According to ML-r2SCAN meta-GGA, a V_Cu^0 center in MnCu4S4 (space group I-42m, #121) (Cu-rich) has an E_f of 0.85 eV.
According to ML-r2SCAN meta-GGA, a neutral La vacancy in CaLa4Zn5 (space group P4/mmm) (La-rich) has an E_f of 1.89 eV.
At the ML-r2SCAN+rVV10 level, a V_Te^0 center in Ag2BaTe2 (space group Pnma, #62) (Te-rich) shows an E_f of 2.11 eV.
At the ML-r2SCAN+rVV10 level, a V_Se^0 center in BiAsSe3 (space group P2_1/m, #11) (Se-rich) shows an E_f of 1.25 eV.
According to ML-r2SCAN meta-GGA, a V_O^0 center in TaZrRa2O6 (space group Fm-3m, #225) (O-rich) has an E_f of 7.13 eV.
At the ML-r2SCAN meta-GGA level, a neutral Mg vacancy in LiLa3Mg2Ag3As6 (space group P31m) (Mg-rich) shows an E_f of 3.18 eV.
At the ML-r2SCAN meta-GGA level, a V_Li^0 center in IrLiGe2 (space group Fm-3m, #225) (Li-rich) shows an E_f of 0.28 eV.
At the ML-HSEsol level, a V_O^0 center in Na2GeO3 (space group Cmc2_1, #36) (O-rich) shows an E_f of 3.60 eV.
At the ML-r2SCAN meta-GGA level, a V_Y^0 center in RuY3P3 (space group C2/m, #12) (Y-rich) shows an E_f of 3.94 eV.
According to ML-r2SCAN meta-GGA, a V_La^0 center in MnLa2RaB6C3S8 (space group Pc, #7) (La-rich) has an E_f of 7.26 eV.
According to ML-r2SCAN meta-GGA, a neutral Nb vacancy in LaNbO4 (space group C2/c) (Nb-rich) has an E_f of 13.65 eV.
At the ML-r2SCAN meta-GGA level, a V_Fe^0 center in In3FeMn2 (space group P4/mmm, #123) (Fe-rich) shows an E_f of 0.12 eV.
At the ML-r2SCAN+rVV10 level, a neutral Se vacancy in ScSe2 (space group Pnnm) (Se-rich) shows an E_f of 0.67 eV.
At the ML-r2SCAN meta-GGA level, a neutral Cu vacancy in Ba2CuO3 (space group Immm) (Cu-rich) shows an E_f of 1.42 eV.
According to ML-r2SCAN meta-GGA, a V_Fe^0 center in Cu2NiFe (space group P4/mmm, #123) (Fe-rich) has an E_f of 1.34 eV.
According to ML-r2SCAN meta-GGA, a neutral Ca vacancy in Ca3SiSe (space group Imma) (Ca-rich) has an E_f of 1.83 eV.
At the ML-r2SCAN meta-GGA level, a V_Cu^0 center in GaPd6Cu2 (space group P4_2/mnm, #136) (Cu-rich) shows an E_f of 1.21 eV.
At the ML-r2SCAN meta-GGA level, a V_Cu^0 center in CuMn2Ti3 (space group P4/mmm, #123) (Cu-rich) shows an E_f of 1.28 eV.
At the ML-r2SCAN+rVV10 level, a V_S^0 center in Cd2Ca3As2S2 (space group R-3m, #166) (S-rich) shows an E_f of 5.48 eV.
At the ML-r2SCAN+rVV10 level, a V_Hg^0 center in Hg2Te2Se (space group Cmc2_1, #36) (Hg-rich) shows an E_f of 1.05 eV.
According to ML-r2SCAN meta-GGA, a V_O^0 center in ZrHfCa3O7 (space group P2_1, #4) (O-rich) has an E_f of 6.98 eV.
At the ML-r2SCAN meta-GGA level, a V_S^0 center in Cu2CaS2 (space group Pnma, #62) (S-rich) shows an E_f of 3.00 eV.
At the ML-r2SCAN meta-GGA level, a neutral B vacancy in ZnAgBSeO2 (space group I-42d) (B-rich) shows an E_f of 6.40 eV.
According to ML-r2SCAN meta-GGA, a V_B^0 center in MoB (space group Cm, #8) (B-rich) has an E_f of 0.74 eV.
According to ML-r2SCAN meta-GGA, a V_C^0 center in Ta3BaC4 (space group Pm-3m, #221) (C-rich) has an E_f of -0.17 eV.
At the ML-r2SCAN meta-GGA level, a V_La^0 center in GaLa12Si5 (space group Immm, #71) (La-rich) shows an E_f of 0.95 eV.
At the ML-r2SCAN meta-GGA level, a V_In^0 center in SnIn4Pt6Nb2Yb4Sb (space group C2, #5) (In-rich) shows an E_f of 2.56 eV.
At the ML-r2SCAN meta-GGA level, a neutral F vacancy in Cs2RbKF4 (space group P2/m) (F-rich) shows an E_f of 6.23 eV.
According to ML-r2SCAN meta-GGA, a neutral Sc vacancy in Sc4Ag3In (space group Im-3m) (Sc-rich) has an E_f of 1.61 eV.
According to ML-r2SCAN meta-GGA, a neutral C vacancy in W3ReC4 (space group P-6m2) (C-rich) has an E_f of 2.36 eV.
At the ML-r2SCAN meta-GGA level, a V_C^0 center in In2CaC2 (space group P6_3/mmc, #194) (C-rich) shows an E_f of 0.75 eV.
At the ML-r2SCAN meta-GGA level, a Vac_Mn^0 center in GaVMn2 (space group P4/mmm, #123) (Mn-rich) shows an E_f of 1.71 eV.